* monolayer TiS3 on As(01-12): ML-r²SCAN+rVV10 work of separation without relaxation 0.37 J m⁻²
* amorphous Y38Si36Sc26 oxide: an ML model of a learned potential ρ 3.91 g cm⁻³